Estimated by a model fitted to DFT

When Pm-3m YPd3(110) on Pbam Ti9Se2(010) is calculated with ML-r2SCAN+rVV10, the work of separation is 2.9 J/m².
When the hexagonal Ti2AlC(0001)/tetragonal Mo3B2(100) interface is calculated with ML-r2SCAN+rVV10, the work of separation is 4.9 J/m².
When P63/mmc Hf(0001) on F-43m AlSb(111)A is calculated with ML-r2SCAN+rVV10 (remark: this method failed a lab check: work of separation), the work of separation is 2.5 J/m².
We ran ML-r2SCAN+rVV10 on the hexagonal Mn5Ge3(10-10)/orthorhombic inverse perovskite Sr3SiO(100) interface (remark: this method failed a lab check: work of separation) and found that its work of separation is 1.3 J/m².
When the hexagonal BaAg5(10-10)/C49 HfGe2(001) interface is calculated with ML-r2SCAN+rVV10, the work of separation is 1.6 J/m².
When the face-centered cubic Pd(110)/tetragonal AgAlSe2(101) interface is calculated with ML-r2SCAN+rVV10 (remark: this method failed a lab check: work of separation), the work of separation is 2.2 J/m².
We ran ML-r2SCAN+rVV10 on the orthorhombic K2S3(110)/rhombohedral GeSb2Te4(0001) interface and found that its work of separation is 0.2 J/m².
We ran ML-r2SCAN+rVV10 on the body-centered cubic Ta(110)/hexagonal GaN(11-20) interface (remark: this method failed a lab check: work of separation) and found that its work of separation is 3.2 J/m².
When the full-Heusler Co2FeAl(110)/tetragonal MnPd(110) interface is calculated with ML-r2SCAN+rVV10, the work of separation is 3.8 J/m².
We ran ML-r2SCAN+rVV10 on the ε-ZnO2H2(001)/orthorhombic AlGaN2(010) [wurtzite (10-10)] interface and found that its work of separation is 1.9 J/m².
When the orthorhombic NiSi(001)/hexagonal Nb2AlC(0001) interface is calculated with ML-r2SCAN+rVV10, the work of separation is 4.4 J/m².
When Pm-3m NiAl(111) on P21/m MoTe2(001) is calculated with ML-r2SCAN+rVV10, the work of separation is 1.3 J/m².
When Rh(111) on SnO2(101) (rutile structure) is calculated with ML-r2SCAN+rVV10 (remark: this method failed a lab check: a work of adhesion's change between two substrates), the work of separation is 2 J/m².
We ran ML-r2SCAN+rVV10 on the cubic LiZn(100)/face-centered cubic Au(110) interface and found that its work of separation is 2.5 J/m².
We ran ML-r2SCAN+rVV10 on the antiferroelectric PbZrO3(001)/orthorhombic SiSe2(010) interface and found that its work of separation is 0.5 J/m².
When the cubic YNiBi(110)/cubic antiperovskite Ca3PN(110) interface is calculated with ML-r2SCAN+rVV10, the work of separation is 1.3 J/m².
We ran ML-r2SCAN+rVV10 on the 413 MAX phase AlTi4N3(0001)/tetragonal SrAu2O4(110) interface (remark: this method failed a lab check: work of separation) and found that its work of separation is 6.1 J/m².
We ran ML-r2SCAN+rVV10 on the orthorhombic Pd3Te2(010)/tetragonal Ga2Te5(101) interface (remark: this method failed a lab check: work of separation) and found that its work of separation is 0.9 J/m².
We ran ML-r2SCAN+rVV10 on the hexagonal Mo2GaC(10-12)/trigonal SrMg2Bi2(10-11) interface (remark: this method failed a lab check: work of separation) and found that its work of separation is 1.5 J/m².
When the cubic ZnSe(110)/orthorhombic LaInO3(110) interface is calculated with ML-r2SCAN+rVV10, the work of separation is 0.7 J/m².
When the orthorhombic CrB(021)/tetragonal Bi2O2Se(101) interface is calculated with ML-r2SCAN+rVV10 (remark: this method failed a lab check: work of separation), the work of separation is 2.9 J/m².
We ran ML-r2SCAN+rVV10 on F-43m ZnS(110) on Pnma LaGaO3(100) and found that its work of separation is 1.4 J/m².
When the cubic LaCd(111)/hexagonal AlN(11-20) interface is calculated with ML-r2SCAN+rVV10 (remark: this method failed a lab check: work of separation), the work of separation is 1.6 J/m².
When the cubic MgPd(100)/hexagonal ZnO(10-10) interface is calculated with ML-r2SCAN+rVV10 (remark: this method failed a lab check: work of separation), the work of separation is 1.8 J/m².